Estimated by a model fitted to DFT

Calculations on Pm-3m NdZn(100) grown on P6/mmm BaAg5(11-21) with ML-r2SCAN+rVV10 yield a work of separation of 1.9 J/m².

With ML-r2SCAN+rVV10, we obtain for C2/c Ta6S(001) grown on Pca21 HfO2(110) (remark: this method failed a lab check: work of separation) a work of separation of 2.7 J/m².

With ML-r2SCAN+rVV10, we obtain for Pm-3n Nb3Te(100) grown on P63/mmc NiSb(10-10) a work of separation of 2.6 J/m².

Calculations on P63/mmc La(0001) on I-42d AgAlS2(110) with ML-r2SCAN+rVV10 (remark: this method failed a lab check: work of separation) yield a work of separation of 1.8 J/m².